Predictions of a model fitted to DFT (not simulated directly)

the interface of Ca0.5Pb0.5HfO3 with Ba0.5Pb0.5SnO3, strained to LaScO3 (001) was studied in an ML model of a dielectric-dependent hybrid with spin–orbit coupling (remark: this method failed a lab check), where its band offset CBM(Ba0.5Pb0.5SnO3) − CBM(Ca0.5Pb0.5HfO3) equals -2.29 eV.
Within ML-r2SCAN, MnTi8Si2 [No. 71] is found to have an estimated energy band gap of 0.00 eV.
The (001) face of IrPd5Te2 [No. 139] was studied in ML-BEEF-vdW, on RPBE's structures, where its adsorption energy ΔE_H calculated with the BEEF-vdW functional equals 0.15 eV.
Ga3Th2Ge [No. 25] was studied in ML-r2SCAN, where its Drude plasma energy ħΩ_p equals 3.23 eV.
Within ML-r2SCAN, a-Al0.8Hf0.2O1.105N0.33 (remark: a learned potential made the glass) is found to have a static relative permittivity of 11.5.
Within ML-r2SCAN, amorphous SiO2/HfO2 with an oxide layer of 75% Gd and 25% Be (remark: a learned potential made the glass; this method failed a lab check; the HfO2 is largely crystalline) is found to have a Vt shift of -0.352 V.
The (130) surface of NbPdB [Cmcm] was studied in ML-r²SCAN+rVV10, where its work function Φ equals 4.63 eV.
Within ML-r2SCAN, (Cs,Sc)Ox-inserted amorphous SiO2/HfO2 (inserted cations: 50% Cs, 50% Sc) (remark: a learned potential made the glass; this method failed a lab check; the HfO2 is largely crystalline) is found to have a Vt shift of -1.089 V.
Within ML-r2SCAN, ordered Ba1.5Ca3.5Mn3As5 [No. 51] is found to have an estimated energy band gap of 0.51 eV.
Within ML-HSE06 with spin–orbit coupling, the interface of In0.75Al0.1875Ga0.0625As with In0.25Al0.75As0.3125P0.6875, strained to AlAs0.125Sb0.875 (001) (remark: this method failed a lab check) is found to have a band offset VBM(In0.75Al0.1875Ga0.0625As) − VBM(In0.25Al0.75As0.3125P0.6875) of 0.20 eV.
Within ML-PBEsol with spin–orbit coupling, Yb4Ga3B9Rh4 [No. 6] is found to have an electrical resistivity at 300 K of 88 micro-ohm cm.
Within ML-DD-r²SCANH with spin-orbit coupling, ordered NiTe0.75Se0.25 [No. 215] is found to have an estimated energy band gap of 0.49 eV.